A fitted model's guesses for possibly hypothetical materials

| Crystal | Symmetry | Theory | Modulus of rigidity (G) [GPa] |
|---|---|---|---|
| RbBa3Mg3Ir6O21 | R3 | ML-r2SCAN | 58 |
| In$_6$LiPd$_3$Zn$_2$ | #164 | ML-r2SCAN | 24.6 |